* Ti3Sb on amorphous ZrO2: ML-r2SCAN meta-GGA (remark: a learned potential made the glass) unrelaxed work of separation 2.64 J/m²
* film of RuMn on a-SiO2: ML-r2SCAN meta-GGA (remark: a learned potential made the glass) unrelaxed work of separation 0.92 J/m²
* film of crystalline HfNbN2 on a-Al2O3: ML-r2SCAN meta-GGA (remark: a learned potential made the glass) unrelaxed work of separation 0.92 J/m²
* film of BeNb on a-HfO2, with 2 interfacial O atoms per nm²: ML-r2SCAN meta-GGA (remark: a learned potential made the glass) unrelaxed work of separation 3.34 J/m²